Note: every value here is a machine-learned estimate of the named method's result; none was calculated or measured. Some random noise has been added.

Our surrogate r2SCAN estimate of the relaxed interfacial work of separation for an overlayer of W(110) on MoSi2(101) (molybdenum disilicide structure) with 4.3 atoms of S per square nanometre at the buried interface (remark: not checked against measurements) is 1.7 J/m2.
The predicted segregation energy (best interface site versus semiconductor bulk, negative values favour pile-up) for Zn at a site normally held by Si at the buried interface of amorphous Al0.6Ti0.4O1.7-covered Si(001) (remark: an idealized interface; a learned potential made the glass), using surrogate r2SCAN, is 0.0 eV.
With exchange and correlation described by surrogate r2SCAN, the interface segregation energy for an interface between CoSi (FeSi type) and Si(111) containing a substitutional Sn atom (remark: an idealized interface) is -0.35 eV.
The surrogate HSE06 number for the binding energy (energy released when two neutral defects form a neutral pair) of one Cu atom adsorbed on the sheet next to a single C adatom in monolayer WS2 is -0.09 eV.
The surrogate HSE06 prediction for the incremental binding energy (separate cluster and interstitial minus the combined complex, all neutral) of an interstitial Cl atom trapped by a vacancy with one Se on neighbouring lattice sites in silicon is 3.9 eV.
Property: interfacial segregation energy (energy at the preferred interface site, taking the semiconductor interior as zero); system: the YIn3/Si(110) interface with the C_Si substitutional defect (remark: an idealized interface); surrogate r2SCAN value: about -0.60 eV.
The surrogate r2SCAN result for the relaxed work of separation (cost per unit area of detaching the film, with the impurity on the more favourable face) of Al(001) deposited over 2.2 S atoms per square nanometre on TiSi2(111) (C54 structure) (remark: not checked against measurements) is 1.3 J/m2.
As for the Be-on-Si substitution placed at the PdGe-on-Si(111) interface (remark: an idealized interface), the solute segregation energy (energy with the dopant at its preferred interface site less that with it in the semiconductor) with surrogate r2SCAN comes out at -1.87 eV.
What does surrogate r2SCAN give for the relaxed interfacial work of separation of the Au(111)/RuO2(101) (rutile structure) stack with 6.2e14 atoms/cm² of C between the layers (remark: not checked against measurements)? about 0.12 J/m2.
The value we adopt for the surrogate HSE06 interstitial trapping energy (energy before capture minus energy after, neutral charge states throughout) of the F_i defect held at the Al3V cluster in Si (Fd-3m) is about 3.08 eV.
Result for TiSi2(001) (C49 structure) coated with Au(111), with Cr impurities at 5.1e14 cm⁻² at the boundary (remark: this method has passed no lab check, and failed one on pairs that react), surrogate r2SCAN+rVV10 level, relaxed work of separation (impurity left on the energetically preferred surface): about 2.6 J/m².
